Estimated by a model fitted to DFT

| compound | system | functional | remark | ε(+1/0) − E_V [eV] |
|---|---|---|---|---|
| wurtzite GaN | complex of the Si-on-Ga substitution and Sr substituting for Ga at nearest-neighbour separation | ML-predicted HSE06 | shallow levels aren't counted | 0.39 |